Estimates, from a fitted model

# ML-estimated average volume per atom [Å³]; ML-estimated Debye θ [K]
NdAl3H12 is 10.87 499
YbCu2W3O12 is 12.19 351
Sm2GaO4F (P21/c) is 13.66 400
SrYb2Si3O10 is 12.73 469
Na2Al2SiSe6 is 25.9 206
Ga0.5Sb1.5Se0.15 is 28.6 222
Ca5Cd2Sb4O2 (C2/m) is 23.8 253
Co0.05Cu0.95O is 10.37 341